According to ML-PBEsol, Bi5S7 (No. 63) has an energy of formation of -0.3 eV/atom.
According to ML-r²SCAN+U, LaFe(PO4)2 (P-3) has a bulk modulus of 72 GPa.
At the ML-r²SCAN level, the Sc3RuC4/AlGaN2 (000-1) contact shows an interface energy of 0.1 J/m².
According to ML-r²SCAN, a neutral missing As atom in Fe2As (No. 62) (As-rich) has a defect formation energy of 1.5 eV.
At the ML-r²SCAN with HSE06's shift level, glassy Si0.88Ba0.12O0.63N0.83 (remark: a learned potential made the glass; this method failed a lab check) shows an estimated Tauc gap of 4.8 eV.
According to ML-HSEsol, Dy2SiO4Se (No. 57) (remark: 4f levels left out) has an estimated band gap of 3.6 eV.
According to ML-r²SCAN+rVV10, the single-layer h-BN/Ir (100) interface has a unrelaxed work of separation of 0.5 J/m².
At the ML-r²SCAN+rVV10 level, an In31PdTe16Se32(100) slab (No. 1) shows a surface energy of 0.5 J/m2.
At the ML-r²SCAN level, Rh6Sr2P5 (No. 139) (remark: without LO-TO splitting) shows a top optical phonon of 396 cm-1.
According to ML-HSE06 + spin-orbit coupling, the Cd0.6875Zn0.3125Se–Ga0.125In0.875As heterointerface, pseudomorphic on Al0.6875Ga0.3125As0.625Sb0.375(001) (remark: this method failed a lab check) has an electron barrier from the first layer into the second of -0.3 eV.
According to ML-r²SCAN+rVV10, glassy Si0.6Al0.37Ca0.03O0.73N0.7 (remark: a learned potential made the glass) has a formation energy of -2.1 eV/atom.
At the ML-r²SCAN+rVV10 with HSE06 band edges level, As2O5 (100)/hexagonal ZnS (10-10) [4H polytype] shows a valence offset (film less substrate) of -2.6 eV.
According to ML-r²SCAN+rVV10 with HSE06 band edges, KTaO3 (110) covered by NiAl (110) has an electron barrier of -0.4 eV.
At the ML-HSE06 level, a WNd6O12(21-34) slab (No. 148) (from the bulk band edges) (remark: 4f levels left out) shows an ionization energy of 5.9 eV.
At the ML-r²SCAN level, the interface between CdTa and a-HfO2 (remark: a learned potential made the glass; this method failed a lab check) shows an effective work function of 3.7 eV.
According to ML-r²SCAN+rVV10, Ba3SiO5 (001) on Ba2MgWO6 (100) (remark: this method failed a lab check) has a work of separation of 2.1 J/m².
According to ML-HSE06, the Se self-interstitial in InLiSe2 (No. 122) (remark: further charges may be stable) has a transition level above valence band (+1/0) of 0.5 eV.
According to ML-r²SCAN+rVV10, a neutral P vacancy in MgIn4P4Te (P1) (P-rich) has a defect formation energy of 2.7 eV.
At the ML model of a dielectric-dependent hybrid + spin-orbit coupling level, β-Al0.5In0.25Ga1.25O3/β-Al0.75In0.25GaO3 on β-In2O3(001) (remark: this method failed a lab check) shows a hole barrier from the first layer into the second of 0.1 eV.
At the ML-r²SCAN+rVV10 with HSE06 band edges level, BaNiO3 (10-10)/MgNb2O6 (100) shows a valence offset (film less substrate) of 0.3 eV.
At the ML-r²SCAN+rVV10 level, Be2Br3Cl (No. 8) shows an energy of formation of -1.3 eV/atom.
According to ML-r²SCAN+rVV10, Y2CI2 (No. 59) has an energy of formation of -1.2 eV/atom.
According to ML-r²SCAN+U+rVV10, Sr3Na8Ba9Br32 (No. 166) has a mean electron mass of 0.4 m_e.
According to ML-r²SCAN, Ba3Ag2O5 (Pbca) (at 300 K) has an isotopically pure lattice thermal conductivity of 2.2 W/(m K).